ML-DFT (r2SCAN) gives the MnLi2SiSe4(112) surface [I-4] a surface formation energy of 0.54 J/m2.

ML-r2SCAN+rVV10 predicts that beta-Zn2BaP2 (remark: without LO-TO splitting) has a highest phonon wavenumber at q = 0 (without LO–TO splitting) of 303 cm-1.

ML-DFT (r2SCAN) predicts that K2Si4O9 [P-1] has a high-frequency dielectric constant ε∞ (r2SCAN) of 2.33.

ML-r2SCAN with HSE06 band edges gives a film of PtZn on α-Ga2O3 (0001) (remark: this method failed a lab check) a φBn of 1.32 eV.

ML-DFT-PBEsol predicts that Pt3Pd8Cu6 [C2/c] has a shear modulus G of 58 GPa.

ML-DFT (r2SCAN) gives Rh5Fe6In20Zr4 [F-43m] a Drude plasma frequency of 1.63 eV.

ML-hybrid DFT (HSE06) gives RbCrP2SeS6 [C2] an estimated VBM–CBM gap of 3.00 eV.

ML-r2SCAN+rVV10 predicts that amorphous Hf81S14Sn5 oxide (remark: a learned potential made the glass) has an E_form of -3.39 eV per atom.